Q: What does ML-r²SCAN give for Cr₂₄Si₃As₄Ir (space group Pm-3)?
A: The bulk modulus is 116 GPa.

Q: What does ML-r2SCAN+rVV10 give for MgTi₂GeAs (space group Pm)?
A: The bulk modulus is 104 GPa.